Predictions of a model fitted to DFT for real and hypothetical materials (not simulated directly).

ML-r²SCAN+rVV10 run on BeTe(110) with an InSb(110) overlayer (remark: this method failed a lab check) finished: W_sep = 0.3 J/m²
ML-r²SCAN+rVV10 run on La2Zr2O7(110) with a SnF3(111) overlayer (remark: this method failed a lab check) finished: W_sep = 1.0 J/m²
ML-r²SCAN+rVV10 run on CoPt(001) with a Ti2C(100) overlayer (remark: this method failed a lab check) finished: W_sep = 4.2 J/m²
ML-r²SCAN+rVV10 run on Ni3Sn4(100) with an YScO3(001) overlayer (remark: this method failed a lab check) finished: W_sep = 1.6 J/m²
ML-r²SCAN+rVV10 run on Pm-3m TlCl(110) on Pn-3m Cu2O(110) (remark: this method failed a lab check) finished: W_sep = 1.0 J/m²
ML-r²SCAN+rVV10 run on MoO3(100) with a CdBr2(0001) [4H polytype] overlayer (remark: this method failed a lab check) finished: W_sep = 0.1 J/m²
ML-r²SCAN+rVV10 run on Sc2Se3(001) with a Ti6O(10-10) overlayer (remark: this method failed a lab check) finished: W_sep = 2.0 J/m²
ML-r²SCAN+rVV10 run on F-43m CuBr(110) on Pm-3m MgAu(110) (remark: this method failed a lab check) finished: W_sep = 0.9 J/m²
ML-r²SCAN+rVV10 run on C2/m NbTe2(20-1) on Pnma PtGe(001) (remark: this method failed a lab check) finished: W_sep = 0.8 J/m²
ML-r²SCAN+rVV10 run on CuInO2(11-20) with a SrO(100) overlayer (remark: this method failed a lab check) finished: W_sep = 1.2 J/m²
ML-r²SCAN+rVV10 run on GeSe(001) with a RuTe2(111) overlayer (remark: this method failed a lab check) finished: W_sep = 0.8 J/m²
ML-r²SCAN+rVV10 run on Fm-3m CsH(111) on Pnma Sr2Si(100) (remark: this method failed a lab check) finished: W_sep = 0.6 J/m²
ML-r²SCAN+rVV10 run on TiO2(112) [I4_1/amd] with a Ba2SnO4(001) overlayer (remark: this method failed a lab check) finished: W_sep = 0.4 J/m²
ML-r²SCAN+rVV10 run on In4Sn3O12(01-1) with a V(100) overlayer (remark: this method failed a lab check) finished: W_sep = 4.3 J/m²
ML-r²SCAN+rVV10 run on NbB(001) with a Cu3PSe4(010) overlayer (remark: this method failed a lab check) finished: W_sep = 2.3 J/m²
ML-r²SCAN+rVV10 run on BeSe(110) with a B2O3(01-11) overlayer (remark: this method failed a lab check) finished: W_sep = 0.3 J/m²
ML-r²SCAN+rVV10 run on BAs(110) with a PtSb(10-11) overlayer (remark: this method failed a lab check) finished: W_sep = 1.7 J/m²
ML-r²SCAN+rVV10 run on LaRh(010) with a Li2S(111) overlayer (remark: this method failed a lab check) finished: W_sep = 0.8 J/m²
ML-r²SCAN+rVV10 run on Ru(10-10) with a Ca2SiO4(100) overlayer (remark: this method failed a lab check) finished: W_sep = 1.5 J/m²
ML-r²SCAN+rVV10 run on R-3m NaN3(01-12) on Fm-3m MgO(100) (remark: this method failed a lab check) finished: W_sep = 0.4 J/m²
ML-r²SCAN+rVV10 run on KI(100) with a SnS2(0001) overlayer (remark: this method failed a lab check) finished: W_sep = 0.2 J/m²
ML-r²SCAN+rVV10 run on I41/amd Sn(100) on P-3m1 Li2CeP2(0001) (remark: this method failed a lab check) finished: W_sep = 0.7 J/m²
ML-r²SCAN+rVV10 run on NaCl(100) with a SrV2O6(100) overlayer (remark: this method failed a lab check) finished: W_sep = 0.1 J/m²
ML-r²SCAN+rVV10 run on rhombohedral Al2O3(01-12) with a SrZn2As2(0001) overlayer, fit 2 (remark: this method failed a lab check) finished: W_sep = 0.8 J/m²